Task: estimate the ML model of a learned potential result for 65.8SiO2-24.2La2O3-9.9MgO glass (mol%).
Answer: ρ 4.16 g/cm3

Q: What does an ML model of a learned potential give for amorphous Ge28V26Te39Se7?
A: The ρ is 4.91 g/cm3.

Task: estimate the ML model of a learned potential result for Si0.72Y0.28O1.62N0.16 glass.
Answer: ρ 3.15 g/cm3

Q: What does an ML model of a learned potential give for As34Te55S11 glass?
A: The ρ is 5.15 g/cm3.

Q: What does an ML model of a learned potential give for Ge17Sb19S64 glass?
A: The ρ is 3.21 g/cm3.

Task: estimate the ML model of a learned potential result for Ga7Te63S30 glass.
Answer: ρ 4.98 g/cm3

Task: estimate the ML model of a learned potential result for Ga11Ge12Sb14Se63 glass.
Answer: ρ 4.65 g/cm3

Task: estimate the ML model of a learned potential result for amorphous Sc54Al34Si12 oxide.
Answer: ρ 3.37 g/cm3

Task: estimate the ML model of a learned potential result for amorphous Si51Y33Al16 oxynitride with 21% N.
Answer: ρ 3.60 g/cm3

Q: What does an ML model of a learned potential give for amorphous As83Al12La5 oxide?
A: The ρ is 3.59 g/cm3.

Task: estimate the ML model of a learned potential result for amorphous V69Ge31 oxynitride with 40% N.
Answer: ρ 4.33 g/cm3

Q: What does an ML model of a learned potential give for As29Te53Se18 glass?
A: The ρ is 5.22 g/cm3.

Task: estimate the ML model of a learned potential result for amorphous Al78Si11La11 oxide.
Answer: ρ 3.35 g/cm3

Q: What does an ML model of a learned potential give for Ge33Sb11Se56 glass?
A: The ρ is 4.69 g/cm3.

Q: What does an ML model of a learned potential give for amorphous Au54Al24La17Mg5 oxide?
A: The ρ is 5.03 g/cm3.

Task: estimate the ML model of a learned potential result for amorphous Al74Mg19Si7 oxide.
Answer: ρ 2.85 g/cm3

Task: estimate the ML model of a learned potential result for Ge26Se74 glass.
Answer: ρ 3.88 g/cm3

Q: What does an ML model of a learned potential give for amorphous Ge38As15Te18Se29?
A: The ρ is 4.80 g/cm3.

Q: What does an ML model of a learned potential give for Al27As15Te17Se41 glass?
A: The ρ is 4.22 g/cm3.

Task: estimate the ML model of a learned potential result for amorphous Sc52Si41La7 oxide.
Answer: ρ 3.42 g/cm3

Q: What does an ML model of a learned potential give for Ge33Se67 glass?
A: The ρ is 3.93 g/cm3.

Task: estimate the ML model of a learned potential result for Si0.48Mg0.27Y0.18Ti0.07O0.98N0.44 glass.
Answer: ρ 3.37 g/cm3

Task: estimate the ML model of a learned potential result for 60.2TiO2-20.5Sc2O3-19.3SiO2 glass (mol%).
Answer: ρ 3.83 g/cm3

Task: estimate the ML model of a learned potential result for Ge20As13Te67 glass.
Answer: ρ 5.30 g/cm3